Surrogate-model predictions

compound; theory; remark; interfacial work of separation [J m⁻²]
Fm-3m Co2MnGe(100) on Immm V3B4(001); ML-r2SCAN+rVV10; -; 5.19
cubic CdS(110) with a hexagonal InGaO₃(0001) overlayer; ML-r2SCAN+rVV10; -; 1.15
trigonal Ni₂In₃(101̄0) with a monoclinic Pd₇Se₂(001) overlayer; ML-r2SCAN+rVV10; -; 2.6
tetragonal Cs₂HgO₂(001) with a cubic ZrRu(100) overlayer; ML-r2SCAN+rVV10; this method failed a lab check: work of separation; 0.82
L21 Co₂FeAl(111) with a trigonal Zr₅Te₆(101̄0) overlayer; ML-r2SCAN+rVV10; -; 3.17
hexagonal VP(101̄0) with a cubic LaCd(100) overlayer; ML-r2SCAN+rVV10; -; 2.5
tetragonal TeO₂(100) with an orthorhombic CuSbS₂(100) overlayer; ML-r2SCAN+rVV10; -; 0.39
rock-salt TbN(100) with a fcc Au(111) overlayer; ML-r2SCAN+rVV10; this method failed a lab check: work of separation; 1.61